Estimated by a model fitted to DFT

C (space group Fd-3m), P_C-F_i pair by surrogate HSE06 => charge-neutral pair binding energy 5.78 eV
alpha-GaN, Na on the Ga sublattice immediately neighbouring S substituting for N by ML-predicted HSE06 => E_B (neutral) 3.55 eV